Estimated by a model fitted to DFT

With surrogate r2SCAN+rVV10, we obtain for the palladium(110)/niobium disilicide (0001) interface an interface separation energy of 4.26 J m⁻². Calculations on Sr(001) on MoSi-ended Mo3Si(001) (A15 structure) with surrogate r2SCAN+rVV10 (remark: this method has passed no lab check, and failed one on pairs that react) yield a work of interfacial separation per unit area of 1.92 J m⁻². With surrogate r2SCAN+rVV10, we obtain for Pm-3n Mo3Ga(110) on Pm-3m YZn(100) an interface separation energy of 3.84 J m⁻². Calculations on the thorium monophosphide (100)/rubidium calcium fluoride (100) interface with surrogate r2SCAN+rVV10 (remark: this method failed a lab check: work of separation) yield an interface separation energy of 0.74 J m⁻². Calculations on Pm-3m PrB6(111) on Cmc21 Si2N2O(010) with surrogate r2SCAN+rVV10 (remark: this method failed a lab check: work of separation) yield an interface separation energy of 1.89 J m⁻². Calculations on the protactinium nitride (100)/cadmium metaarsenate (10-12) interface with surrogate r2SCAN+rVV10 (remark: this method failed a lab check: work of separation) yield an interface separation energy of 3.97 J m⁻². With surrogate r2SCAN+rVV10, we obtain for Pnma CoB(001) on Im-3m V(110) an interface separation energy of 5.44 J m⁻². Calculations on P21/m Nb2Se3(10-1) on P213 OsSi(100) with surrogate r2SCAN+rVV10 (remark: this method failed a lab check: work of separation) yield an interface separation energy of 1.58 J m⁻². With surrogate r2SCAN+rVV10, we obtain for the iron(110)/boron arsenide (110) interface (remark: this method failed a lab check: work of separation) an interface separation energy of 2.98 J m⁻². With surrogate r2SCAN+rVV10, we obtain for the Nb3Al2C(110)/Gd2BiO2(101) interface an interface separation energy of 1.93 J m⁻². With surrogate r2SCAN+rVV10, we obtain for the PtSn(10-10)/PtCoO2(01-12) interface an interface separation energy of 1.52 J m⁻². Calculations on the zirconium monogermanide (010)/lutetium(0001) interface with surrogate r2SCAN+rVV10 yield an interface separation energy of 2.83 J m⁻².